Properties predicted by machine learning for real and hypothetical materials.

ML-r2SCAN+U+rVV10 gives the (221) surface of K2Nb2O5 in P42/mmc an E_vac − EF of 2.8 eV.
ML-DFT-LDA gives the (101) surface of Th2Hf3Ge4 in Pnma an E_vac − EF of 3.8 eV.
ML-r2SCAN+rVV10 predicts that the TiTaS4 (100) surface in P2/m, #10 has an E_vac − EF of 5.4 eV.
ML-DFT (r2SCAN) gives the ScTa4C4 (10-12) surface in P-3m1, #164 an E_vac − EF of 3.7 eV.
ML-DFT (r2SCAN) gives the V5RhIr4 (102) surface in P4/mmm, #123 an E_vac − EF of 4.5 eV.
ML-DFT (r2SCAN) gives the Ba2Cd6Ge3 (1-10) surface in P1, #1 an E_vac − EF of 3.4 eV.
ML-DFT (r2SCAN) gives the (101) surface of Mn4IrCu3 in P4mm an E_vac − EF of 4.0 eV.
ML-DFT (r2SCAN) gives the (11-20) surface of Zr3S2 in P63/mmc an E_vac − EF of 3.6 eV.